Compound, Symmetry, System, Functional, Remark, Result
Ba (110) on top of MgGa2O4 (001) (spinel structure), -, -, ML-r2SCAN+rVV10, this method failed a lab check, work of separation W_sep 1.05 J/m^2
Hg3Mg4Se12Sn3Tl2, "P-1, no. 2", (01-2)-oriented surface, an ML model of the study of adsorption in HSE06 (starting from r2SCAN's structures), -, HSE06 adsorption energy of H 0.35 eV